# A fitted model's guesses for possibly hypothetical materials (not simulated directly)

ZrTaIr14 [Cmmm] / ML-r²SCAN / reflectance (550 nm): 65.6 %
Hf2CrGe3 [P63/mmc] / ML-r²SCAN / reflectance (550 nm): 50.9 %
ZrNiPdGa [F-43m] / ML-r²SCAN / reflectance (550 nm): 45.0 %
Y2Rh3Ag [R-3m] / ML-r²SCAN / reflectance (550 nm): 60.2 %
FeAg3Ga [Cm] / ML-r²SCAN / reflectance (550 nm): 62.3 %
Sc7Co2S2 [Imm2] / ML-r²SCAN / reflectance (550 nm): 45.5 %
PdCu [I41/amd] / ML-r²SCAN / reflectance (550 nm): 60.2 %
URhMn [P-62m] / ML-r²SCAN / reflectance (550 nm): 56.2 %
Sr3Ag2Ga4 [C2/m] / ML-r²SCAN / reflectance (550 nm): 63.0 %
Mg3Au4Al [I4mm] / ML-r²SCAN / reflectance (550 nm): 82.5 %
Ba2Zn4SnMn3 [P-4m2] / ML-r²SCAN / reflectance (550 nm): 52.9 %
SrIrPt [Amm2] / ML-r²SCAN / reflectance (550 nm): 61.9 %